Estimated by a model fitted to DFT

beta-Si3N4, 1NN complex of an extra Cr atom between lattice sites with an extra Na atom between lattice sites / surrogate HSE06 / binding energy (positive if they attract) (Cr_i(-1) + Na_i(+1) → Cr_i–Na_i(0)) 1.48 eV
α-quartz SiO2 (space group P3221), F_i-Li_i pair / ML-estimated HSE06 / binding energy of the complex formed via F_i(-1) + Li_i(+1) → F_i–Li_i(0) 1.49 eV
wurtzite GaN, nearest-neighbour configuration of Hf at a site normally held by Ga and the Y-on-Ga substitution / ML-estimated HSE06 / charge-neutral pair binding energy 0.07 eV
InGaZnO4 (space group P2/m), Re substituting for In in the first coordination shell of Ga occupying one Zn site, an ordered alloy / estimated HSE06 / charge-neutral pair binding energy 0.05 eV
diamond cubic Si (space group Fd-3m), extra Cr atom between lattice sites with Cr at an interstitial site as its nearest neighbour / ML-predicted HSE06 / binding energy associated with Cr_i(0) + Cr_i(+1) → Cr_i–Cr_i(+1) 0.83 eV
zinc-blende CdTe, V_Cd-C_i pair / estimated HSE06 / pair binding energy for a Fermi level at the valence band's top 1.3 eV
w-AlN, Ga occupying one N site in the first coordination shell of Mg substituting for Al / ML-predicted HSE06 / binding energy (positive if they attract) (Ga_N(+3) + Mg_Al(-1) → Ga_N–Mg_Al(+2)) 2.37 eV
monoclinic ZrO2, Cl at a site normally held by O and Cu on the Zr sublattice side by side / ML-predicted HSE06 / energy gain upon Cl_O(+1) + Cu_Zr(-2) → Cl_O–Cu_Zr(-1) 1.98 eV
4H-SiC, Bi-on-Si substitution and a vacancy on the C sublattice side by side / ML-estimated HSE06 / binding energy associated with Bi_Si(-1) + v_C(0) → Bi_Si–v_C(-1) 3.65 eV
3C-GaP, Cd on the Ga sublattice in the first coordination shell of the Sc-on-Ga substitution / surrogate HSE06 / binding energy for Cd_Ga(-1) + Sc_Ga(0) → Cd_Ga–Sc_Ga(-1) 0.03 eV
zinc-blende AlAs, Al vacancy adjacent to one F atom in an interstitial position / surrogate HSE06 / stabilization energy of the pair in v_Al(0) + F_i(-1) → v_Al–F_i(-1) 1.1 eV
α-Al2O3, first-neighbour pair formed by a single Ca atom replacing Al and a single O interstitial / estimated HSE06 / binding energy when E_F lies at the valence band's top 0.63 eV
Hf0.5Zr0.5O2 in hafnia's polar orthorhombic form, with Hf and Zr in alternate (001) planes, vacant Hf site adjacent to one Te atom in place of a host O atom / estimated HSE06 / fixed-charge binding energy for Te_O(+2) + v_Hf(-4) → Te_O–v_Hf(-2) 4.38 eV
monoclinic HfO2 (space group P21/c), Ti at a Hf site beside a Nb_Hf substitution / ML-predicted HSE06 / binding energy of the neutral pair 0.35 eV
2H-MoS2 (space group P63/mmc), S monovacancy and the N interstitial on neighbouring sites / estimated HSE06 / complex binding energy, v_S(0) + N_i(+1) → v_S–N_i(+1) 1.78 eV
Cu2O (space group Pn-3m), Na_i defect adjacent to the Y_Cu substitutional defect / ML-HSE06 / neutral-state association energy 0.14 eV